Surrogate-model predictions

Task: estimate the surrogate r2SCAN+rVV10 result for Fd-3m PrPt2(111) grown on Pm-3m VIr3(111).
Answer: work of separation 4 J/m²